Surrogate-model predictions

Q: What does ML-HSE06 give for the As_Ge-Sc_Ge pair in rutile GeO2 (remark: shallow levels aren't counted)?
A: The distance of the +1/0 level below the conduction band is 3.51 eV.

Q: What does ML-estimated HSE06 give for the F_N-Cu_i complex in wurtzite GaN (remark: shallow levels aren't counted)?
A: The ε(+1/-1) measured down from the conduction band edge is 0.03 eV.

Task: estimate the ML-HSE06 result for C at a site normally held by Al and a single Cu interstitial side by side in corundum (Al2O3) (remark: shallow levels aren't counted).
Answer: depth of the +1/0 level below the CBM 3.95 eV

Q: What does estimated HSE06 give for a complex of tungsten at a lanthanum site and an extra, interstitial lithium atom in hexagonal La2O3 (space group P-3m1) (remark: shallow levels aren't counted)?
A: The +3/+2 thermodynamic level below the CBM is 2.44 eV.

Q: What does estimated HSE06 give for the In_C-N_C complex in diamond (C) (remark: shallow levels aren't counted)?
A: The CBM-referenced depth of ε(+1/0) is 4.89 eV.

Q: What does ML-estimated HSE06 give for the Co interstitial next to the Al_Mo substitutional defect in bulk 2H-MoS2 (remark: shallow levels aren't counted)?
A: The distance of the -1/-2 level below the conduction band is 0.83 eV.

Q: What does ML-estimated HSE06 give for the Cu_Zn-Cu_i complex in wurtzite ZnO (space group P63mc) (remark: shallow levels aren't counted)?
A: The distance of the +2/+1 level below the conduction band is 1.57 eV.

Task: estimate the ML-predicted HSE06 result for As substituting for Zr next to Ta substituting for Hf in HfZrO4 (space group Pc) (an ordered alloy) (remark: shallow levels aren't counted).
Answer: -4/-6 transition level relative to the CBM (downward) 0.1 eV

Q: What does surrogate HSE06 give for the B_Ga substitutional defect immediately neighbouring substitutional Ca on the Ga site in β-Ga2O3 (remark: shallow levels aren't counted)?
A: The transition level below conduction band (+1/0) is 3.52 eV.

Task: estimate the ML-HSE06 result for substitutional Sn on the Si sublattice beside substitutional Sn on the Si sublattice in beta-Si3N4 (space group P63/m) (remark: shallow levels aren't counted).
Answer: CBM-referenced depth of ε(-2/-4) 0.8 eV

Q: What does ML-estimated HSE06 give for a S_As substitution beside Br replacing an As atom in zinc-blende GaAs (space group F-43m) (remark: shallow levels aren't counted)?
A: The energy of the +3/+1 transition below the conduction band bottom is 0.63 eV.

Task: estimate the ML-estimated HSE06 result for the Fe_Zr-W_Zr complex in monoclinic ZrO2 (remark: shallow levels aren't counted).
Answer: depth of the -1/-2 level below the CBM 1.22 eV

Q: What does ML-HSE06 give for an extra Mn atom between lattice sites directly beside the Al-on-Ti substitution in anatase (TiO2) (remark: shallow levels aren't counted)?
A: The transition level below conduction band (+1/0) is 0.61 eV.

Q: What does ML-estimated HSE06 give for substitutional Sb on the C site adjacent to a single Si atom replacing C in 4H-SiC (space group P63mc) (remark: shallow levels aren't counted)?
A: The +3/+2 transition level relative to the CBM (downward) is 3.02 eV.

Task: estimate the estimated HSE06 result for substitutional Ti on the Ce sublattice beside Ge in place of one Ce atom in ceria (CeO2) (remark: shallow levels aren't counted).
Answer: +2/+1 level below the conduction band minimum 2.87 eV

Task: estimate the estimated HSE06 result for sulfur substituting for selenium next to substitutional silicon on the zinc sublattice in zinc-blende ZnSe (remark: shallow levels aren't counted).
Answer: transition level below conduction band (+2/0) 0.55 eV

Q: What does ML-predicted HSE06 give for the nearest-neighbour pair of the K_i defect and the Al monovacancy in wurtzite AlN (remark: shallow levels aren't counted)?
A: The depth of the +1/0 level below the CBM is 4.42 eV.

Task: estimate the ML-HSE06 result for a complex of fluorine on the oxygen site and a Na_i interstitial in monoclinic HfO2 (space group P21/c) (remark: shallow levels aren't counted).
Answer: charge transition level (-1/-2) below the conduction band minimum 0.06 eV

Q: What does ML-HSE06 give for the La_Ca-Re_Ca pair in fluorite CaF2 (remark: shallow levels aren't counted)?
A: The depth of the -1/-2 level below the CBM is 0.33 eV.

Task: estimate the surrogate HSE06 result for substitutional B on the Si site as a nearest neighbour of the Ca_Si substitutional defect in α-quartz SiO2 (remark: shallow levels aren't counted).
Answer: +1/0 transition level relative to the CBM (downward) 6.93 eV

Task: estimate the surrogate HSE06 result for Si on the O sublattice and N on the O sublattice on neighbouring sites in cuprite Cu2O (remark: shallow levels aren't counted).
Answer: charge transition level (+1/0) below the conduction band minimum 1.53 eV

Task: estimate the ML-predicted HSE06 result for As on Se's site next to Si on W's site in bulk 2H-WSe2 (remark: shallow levels aren't counted).
Answer: depth of the 0/-1 level below the CBM 1.18 eV

Task: estimate the surrogate HSE06 result for the Sn_Ga-Sn_Ga pair in zinc-blende GaP (remark: shallow levels aren't counted).
Answer: distance of the +2/+1 level below the conduction band 0.01 eV

Q: What does estimated HSE06 give for Se occupying one O site next to a single C atom replacing Si in orthorhombic Si2N2O (remark: shallow levels aren't counted)?
A: The distance of the 0/-2 level below the conduction band is 1.43 eV.

Task: estimate the surrogate HSE06 result for calcium replacing a tin atom paired with fluorine replacing an oxygen atom in tetragonal rutile SnO2 (remark: shallow levels aren't counted).
Answer: 0/-1 thermodynamic level below the CBM 1.93 eV

Q: What does ML-predicted HSE06 give for the Se_O-V_Mg complex in periclase (MgO) (remark: shallow levels aren't counted)?
A: The energy of the +1/0 transition below the conduction band bottom is 4.79 eV.